Surrogate-model predictions

Al(111) on SiO2(001) (α-cristobalite structure)
functional: estimated r2SCAN+rVV10
remark: this method failed a lab check: a work of adhesion's change between two substrates
work of separation (WoS): 1.75 J/m^2

Ga(010) on Bi2O3(010) (bismite structure)
functional: estimated r2SCAN+rVV10
remark: this method failed a lab check: a work of adhesion's change between two substrates
work of separation (WoS): 0.88 J/m^2

Sr2Ge(001) deposited on TlInSe2(110)
functional: estimated r2SCAN+rVV10
work of interfacial separation: 1.17 J/m^2

Pm-3m ZrRh3(100) on F-43m GaAs(100)
functional: estimated r2SCAN+rVV10
remark: this method failed a lab check: work of separation
work of interfacial separation: 3.55 J/m^2